Predictions of a model fitted to DFT (not simulated directly).

KW5ReAsTe7 [Pm, monoclinic] | ML-r2SCAN meta-GGA | Weiss temperature θW: 42 K